1. melt-quenched amorphous As15Sb49Se36: ML-r2SCAN (remark: a learned potential made the glass) static dielectric constant 32.8
2. melt-quenched amorphous Zr0.61Ta0.24Y0.15O2.045: ML-r2SCAN (remark: a learned potential made the glass) static dielectric constant 22.3
3. amorphous Sr62H38 at 2.170 g/cm³: ML-r2SCAN (remark: a learned potential made the glass) static dielectric constant 13.0
4. a-Mg21.8Sn12.6Ga7.5O58.2: ML-r2SCAN (remark: a learned potential made the glass) static dielectric constant 12.4
5. melt-quenched amorphous Zr0.31Hf0.26Ta0.25Si0.18O2.125: ML-r2SCAN (remark: a learned potential made the glass) static dielectric constant 16.0
6. amorphous As20Ge26S54: ML-r2SCAN (remark: a learned potential made the glass) static dielectric constant 8.9
7. amorphous Ta60Ti27Nb13 oxide: ML-r2SCAN (remark: a learned potential made the glass) static dielectric constant 22.0
8. amorphous Si93Co7 oxide: ML-r2SCAN (remark: a learned potential made the glass) static dielectric constant 3.95
9. melt-quenched amorphous Nb0.59Ti0.21La0.2O2.195: ML-r2SCAN (remark: a learned potential made the glass) static dielectric constant 25.0
10. amorphous Nb52Sn48 oxide: ML-r2SCAN (remark: a learned potential made the glass) static dielectric constant 17.7
11. melt-quenched amorphous In0.7Ti0.2Ge0.1O1.65: ML-r2SCAN (remark: a learned potential made the glass) static dielectric constant 17.4
12. melt-quenched amorphous Ge0.76Zn0.17Sn0.07O1.83: ML-r2SCAN (remark: a learned potential made the glass) static dielectric constant 7.9
13. amorphous Al52Mg22Ba18Si8 oxynitride with 16% N: ML-r2SCAN (remark: a learned potential made the glass) static dielectric constant 10.2
14. melt-quenched amorphous Hf0.44Ta0.32Nb0.12Al0.12O2.16: ML-r2SCAN (remark: a learned potential made the glass) static dielectric constant 17.6
15. melt-quenched amorphous As22Ge28Pb27Sb23: ML-r2SCAN (remark: a learned potential made the glass) static dielectric constant 32.0
16. melt-quenched amorphous Sn0.51In0.29Mg0.2O1.655: ML-r2SCAN (remark: a learned potential made the glass) static dielectric constant 14.5
17. melt-quenched amorphous Ba0.6Al0.4O1.2: ML-r2SCAN (remark: a learned potential made the glass) static dielectric constant 13.8
18. amorphous Si81Mg12P7 oxide: ML-r2SCAN (remark: a learned potential made the glass) static dielectric constant 4.38
19. melt-quenched amorphous Si0.51Al0.25Ta0.24O1.995: ML-r2SCAN (remark: a learned potential made the glass) static dielectric constant 6.44
20. melt-quenched amorphous Si0.72Zr0.28O2: ML-r2SCAN (remark: a learned potential made the glass) static dielectric constant 6.49
21. amorphous Sb63Ti37 oxide: ML-r2SCAN (remark: a learned potential made the glass) static dielectric constant 18.4
22. melt-quenched amorphous Bi0.39Ba0.34La0.27O1.33: ML-r2SCAN (remark: a learned potential made the glass) static dielectric constant 17.4
23. amorphous Si62Ca38 oxynitride with 17% N: ML-r2SCAN (remark: a learned potential made the glass) static dielectric constant 8.6
24. amorphous Ti42Al24Si17Hf17 oxide: ML-r2SCAN (remark: a learned potential made the glass) static dielectric constant 14.8